ML-r²SCAN gives the neutral Ga vacancy (V<sub>Ga</sub>) in hexagonal intermetallic Ti<sub>9</sub>Ga<sub>5</sub> [P6<sub>3</sub>/m, #176] (gallium chemical potential at its upper limit) a net magnetic moment change Δμ of 0.03 μ_B. ML-r²SCAN predicts that orthorhombic barium silver silicide Ba<sub>6</sub>Ag<sub>5</sub>Si [Immm, #71] has an imaginary part of the relative permittivity at 633 nm of 7.3. ML-r²SCAN gives orthorhombic intermetallic Sr<sub>2</sub>Pd<sub>3</sub>MgAl<sub>4</sub> [Fdd2, #43] a DOS at the Fermi level (SOC included) of 0.513 per eV per atom. ML-r²SCAN+rVV10 predicts that trigonal K<sub>2</sub>Ac<sub>2</sub>PuInBr<sub>12</sub> [P-3m1, #164] has a predicted min. direct gap of 1.21 eV. ML-r²SCAN gives strontium chlorapatite (Sr<sub>5</sub>(PO<sub>4</sub>)<sub>3</sub>Cl) a predicted min. direct gap of 6.07 eV. ML-HSE gives GaLiO3 [Cccm] a predicted fundamental gap including spin–orbit effects of 4.61 eV. ML-r²SCAN gives hexagonal thorium calcium phosphide Th<sub>2</sub>CaP [P6<sub>3</sub>/mmc, #194] a first moment of the normalized phonon density of states of 133 cm-1. ML-r²SCAN+rVV10 predicts that hexagonal Ca<sub>3</sub>SbN [P6<sub>3</sub>/mmc, #194] (at a temperature of 300 K) has a Wigner coherence term as a percentage of total κ<sub>L</sub> of 3.6.